Please note that all values here are machine-learned estimates of the indicated method's results, not actual calculations or measurements. Some random noise has been added.

The estimated DFT (r2SCAN) result for the relaxed work of separation of molybdenum disilicide-type tungsten disilicide (101) coated with gallium(010), with C at a dose of 4.9e14 cm^-2 at the boundary (remark: not checked against measurements) is about 1.8 J m-2.
Modelling the titanium aluminide (101)/olivine-type beryllium aluminate (101) stack with 6.2 atoms of O per square nanometre between the layers (remark: not checked against measurements) with estimated DFT (r2SCAN), one finds that the relaxed work of adhesion is 1.6 J m-2.
Result for a cobalt–carbon defect pair (Co(i)–C(i)) in diamond cubic Si (#227), estimated hybrid DFT (HSE06) level, binding energy (positive if they attract) (between neutral defects): 1.65 eV.
The entry for Sn substituting for Si at the plane of contact between amorphous Hf0.7Ga0.3O1.85 and SiGe3(001) (remark: an idealized interface; a learned potential made the glass) records the estimated DFT (r2SCAN) segregation energy (energy change on moving the dopant from inside the semiconductor to its most stable interface site) as about -0.1 eV.
Q: What is the estimated DFT (r2SCAN) relaxed work of separation for a layer of copper(111) on a substrate of MoSi-terminated A15-type trimolybdenum silicide (001) with S at a coverage of 1/2 ML sandwiched between them (remark: not checked against measurements)? A: 1.4 J m-2.
For the Hf_W substitutional defect paired with a vacancy left by a missing W atom at nearest-neighbour distance in ML tungsten diselenide, the binding energy (energy released when two neutral defects form a neutral pair) at the estimated hybrid DFT (HSE06) level of theory is 0.8 eV.
With the estimated DFT (r2SCAN) functional, the segregation energy (best interface site versus semiconductor bulk, negative values favour pile-up) for interstitial Co at the interface between Mo3Ge and silicon(001) (remark: an idealized interface) works out to -1.82 eV.
The estimated hybrid DFT (HSE06) value of the pairing energy (neutral pair from neutral constituents, > 0 is attractive) for V_Sr–Ni_Ti in tetragonal strontium titanium trioxide is about -0.2 eV.
For an overlayer of iron(110) on rock salt-type hafnium carbide (001) with 4.0e14 C atoms per square centimetre at the buried interface (remark: not checked against measurements), estimated DFT (r2SCAN) gives the interfacial work of separation as 3.23 J m-2.
As for a substitutional S atom located at the silicon(111)/CuZn boundary (remark: an idealized interface), the solute segregation energy (energy with the dopant at its preferred interface site less that with it in the semiconductor) with estimated DFT (r2SCAN) comes out at about -1.48 eV.
For the interstitial detachment energy (cost of moving the added interstitial far from the cluster, all species neutral) of one Cl atom in an interstitial position trapped by a monovacancy with three P substituted in its first shell in diamond-cubic Ge, estimated hybrid DFT (HSE06) yields about 2.8 eV.
If estimated DFT (r2SCAN) is used for one Te atom in place of a host Si atom at the junction of amorphous yttrium zirconate and Si3Ge(001) (remark: an idealized interface; a learned potential made the glass), the resulting segregation energy (dopant energy at the best interface site minus that inside the semiconductor) is -1.1 eV.
With estimated hybrid DFT (HSE06), the binding energy (positive if they attract) (between neutral defects) for Cu at a substitutional site adjacent to Sn at a substitutional site in germanium (Ge) is 0.21 eV.
The estimated hybrid DFT (HSE06) data give the neutral-interstitial binding energy for one N atom in an interstitial position attached to the dopant-decorated vacancy Ge4V in Si-I as 2.94 eV.
The table lists the estimated DFT (r2SCAN) interfacial segregation energy (energy at the preferred interface site, taking the semiconductor interior as zero) for an interstitial Li atom at the boundary between germanium(110) and a film of cobalt disilicide (fluorite type) (remark: an idealized interface) as about -0.65 eV.
